Compound, Space group, Method, Index of refraction at 589 nm
rhombohedral ordered Mg0.5Zn0.5Te0.5Se0.5, R3m, ML-r2SCAN+rVV10 shifted to the HSE06 gap, 2.58